Calculated results with some random noise added

Compound & System & Method & +1/0 level relative to the VBM [eV] \\
\hline
monoclinic HfO2 & complex of the O vacancy and N substituting for O at nearest-neighbour separation & approximate HSE06 & 3.69 \\